{"compound": "Ag₂CdSiSe₃S", "space_group": "Cm", "system": "vacancy on the selenium sublattice (V_Se), in the growth regime where the defect forms most readily", "method": "ML-r²SCAN with HSE06 band edges", "remark": "further charges may be stable", "formation energy (EF = Eg/2) [eV]": 1.68}
{"compound": "BiCoTeO6", "space_group": "P-1", "system": "(010) surface, from the bulk band edges", "method": "ML-HSE06", "VBM depth below vacuum [eV]": 7.61}
{"compound": "CaCdBe2F8", "space_group": "I-4m2", "system": "F vacancy", "method": "ML-r²SCAN with HSE06 band edges", "remark": "further charges may be stable", "E(1+/0) - E_VBM [eV]": 6.18}
{"compound": "Si₃Be electrode on a-SiO₂", "method": "ML-r2SCAN", "remark": "a learned potential made the glass; this method failed a lab check", "eWF [eV]": 3.95}
{"compound": "La₁₈Nb₂Bi₃AuS₁₆", "space_group": "R3̄m", "method": "ML-r²SCAN+rVV10", "Drude plasma energy ħΩ_p [eV]": 1.82}
{"compound": "Sr2TiRuO6", "space_group": "Fm-3m", "method": "ML-r2SCAN", "predicted VBM–CBM gap [eV]": 0.00}
{"compound": "Mn in Rh at 450 K", "method": "ML-r2SCAN", "free energy change per solute atom on segregation from the bulk to grain boundaries [eV]": -0.14}
{"compound": "double perovskite Ba₂ZnMoO₆", "system": "barium-site sodium (Na_Ba)", "method": "ML-DD-RSH-CAM", "remark": "further charges may be stable", "E(1+/0) - E_VBM [eV]": 1.33}
{"compound": "C₁₃H₁₃FN₂OS", "space_group": "P1̄", "method": "ML-r²SCAN and r²SCAN+rVV10", "high-frequency dielectric constant": 2.98}
{"compound": "FeAl₃Si₂(001) deposited on Ag₂BaSnS₄(100)", "method": "ML-r²SCAN+rVV10 with HSE06 band edges", "remark": "this method failed a lab check", "ΦBn [eV]": 0.99}
{"compound": "single-layer ZrNCl in contact with IrO₂(110)", "method": "ML-r²SCAN+rVV10 with HSE06 band edges", "remark": "this method failed a lab check", "ΦBn [eV]": 1.24}
{"compound": "HgPbP₁₄", "space_group": "Pnma", "system": "Pbᵢ diffusion, path: the easiest", "method": "ML-r²SCAN on a learned potential's paths", "migration barrier [eV]": 0.51}
{"compound": "Au2CdSnSe2S2", "space_group": "C2", "system": "Cd vacancy, in the growth that favours it most", "method": "ML-r²SCAN with HSE06 band edges", "remark": "further charges may be stable", "formation energy (EF = Eg/2) [eV]": 1.31}
{"compound": "In₃ScN₄", "space_group": "P2/c", "method": "ML-r2SCAN", "high-frequency dielectric constant": 8.7}
{"compound": "crystalline Hf₃TiC₄ electrode on a-ZrO₂", "method": "ML-r2SCAN", "remark": "a learned potential made the glass; this method failed a lab check", "eWF [eV]": 4.57}
{"compound": "Ba₃Mg₃Cd₃GaP₇", "space_group": "P2₁/c", "method": "ML-PBEsol", "heat of formation [eV per atom]": -0.76}